formula; space group; case; functional; remark; result
orthorhombic B4FeZr; Pbam; (121)-oriented surface; ML-DFT (r2SCAN); -; adsorption energy of COOH by r2SCAN -1.91 eV
junction between LaScO3 and LaGaO3 on a (001) Ca0.5Pb0.5TiO3 substrate; -; -; an ML model of a dielectric-dependent hybrid+SOC; this method failed a lab check; hole barrier from the first layer into the second 0.16 eV
monolayer SnO on Al(110); -; -; ML-r2SCAN+rVV10; -; unrelaxed work of separation 0.63 J/m²
orthorhombic Ga3Mg4Pd; Pmm2; -; ML-DFT-PBEsol; -; phonon-limited resistivity at 300 K 15.3 μΩ cm
triclinic GaPS3Te; P1; -; ML-r2SCAN+rVV10; -; bulk modulus 26.7 GPa
tetragonal As5Cu4Ho2; I4/mmm; (105)-oriented surface; ML-DFT (r2SCAN); -; surface energy 0.84 J/m²
F-terminated diamond (111) covered by RhTe2; -; -; ML-DFT (r2SCAN); -; interface energy -4.68 J/m²
largely disordered Pd3Sc/a-ZrO2, with 7 interfacial O atoms per nm²; -; -; ML-DFT (r2SCAN); a learned potential made the glass; unrelaxed work of separation 4.25 J/m²
film of Ge3N4 (10-10) on rhombohedral BaTiO3 (11-20); -; -; ML-r2SCAN+rVV10; this method failed a lab check; work of separation 1.71 J/m²
tetragonal Be18In3N4Y3; P4bm; -; ML-DFT (r2SCAN); -; bulk modulus 126 GPa
Cu3Au (111)/HfO2 (−111) (baddeleyite structure); -; -; ML-r2SCAN+rVV10 with HSE06 band edges; -; electron barrier 2.10 eV
ScFe4Pt; Fm-3m; (331) surface; ML-RPBE; -; adsorption energy of CO by RPBE -1.77 eV
monoclinic IrO24Ti11; C2; -; ML-r2SCAN+U; -; electron effective mass 9.2 electron masses
amorphous SiO2/HfO2 with an oxide layer of 75% Bi and 25% Mo; -; -; ML-DFT (r2SCAN); "a learned potential made the glass; this method failed a lab check; the HfO2 is largely crystalline"; threshold shift -0.588 V
Cd3Zr/a-HfO2; -; -; ML-DFT (r2SCAN); "a learned potential made the glass; this method failed a lab check"; effective work function 3.59 eV
monoclinic La4O10; C2/m; -; ML-r2SCAN+rVV10; -; formation energy -2.67 eV per atom